# Surrogate-model predictions for possibly hypothetical materials (not simulated directly)

## ZrLiZnIn (F-43m, No. 216)
ML-DFT (r2SCAN) results
light transmittance τ_v of a 10 nm layer: 25.8 %